ML estimates:

| Formula | Theory | Remark | Static dielectric constant |
|---|---|---|---|
| amorphous In–Ti–O (31.2 at.% In, 7.3 at.% Ti and 61.5 at.% O) | ML-r²SCAN | a learned potential made the glass | 18.5 |
| amorphous Al–Hf–B–O (24.5 at.% Al, 11.3 at.% Hf, 1.9 at.% B and 62.3 at.% O) | ML-r²SCAN | a learned potential made the glass | 11.5 |
| amorphous HfSiAs (atomic ratio Hf:Si:As = 7:69:24) | ML-r²SCAN | a learned potential made the glass | 15.0 |
| amorphous SiTeSe (atomic ratio Si:Te:Se = 28:23:49) | ML-r²SCAN | a learned potential made the glass | 7.49 |
| amorphous Al–B–O–N (28.8 at.% Al, 16.2 at.% B, 30.3 at.% O and 24.8 at.% N) | ML-r²SCAN | a learned potential made the glass | 7.9 |
| amorphous In–La–O (32.4 at.% In, 7.6 at.% La and 60 at.% O) | ML-r²SCAN | a learned potential made the glass | 17.7 |
| amorphous Si–Sn–Zn–O (18.8 at.% Si, 11.5 at.% Sn, 4.5 at.% Zn and 65.2 at.% O) | ML-r²SCAN | a learned potential made the glass | 7.5 |
| amorphous B53N38Ge9 oxynitride with 10% N | ML-r²SCAN | a learned potential made the glass | 5.37 |
| amorphous AsSeS (atomic ratio As:Se:S = 6:31:63) | ML-r²SCAN | a learned potential made the glass | 5.80 |
| amorphous SrTeSeS (atomic ratio Sr:Te:Se:S = 39:14:11:36) | ML-r²SCAN | a learned potential made the glass | 15.3 |
| amorphous Si–Mg–Y–O (28.4 at.% Si, 5.7 at.% Mg, 1.4 at.% Y and 64.5 at.% O) | ML-r²SCAN | a learned potential made the glass | 5.08 |
| amorphous Zn82Si10Ga8 oxide | ML-r²SCAN | a learned potential made the glass | 11.3 |
| amorphous Sn65Ge21Zn14 oxide | ML-r²SCAN | a learned potential made the glass | 13.5 |
| amorphous Ta–Zr–O (27.1 at.% Ta, 1.7 at.% Zr and 71.2 at.% O) | ML-r²SCAN | a learned potential made the glass | 19.6 |
| amorphous P13S39Se48 | ML-r²SCAN | a learned potential made the glass | 6.99 |
| amorphous GeAsSbSe (atomic ratio Ge:As:Sb:Se = 15:6:9:70) | ML-r²SCAN | a learned potential made the glass | 10.8 |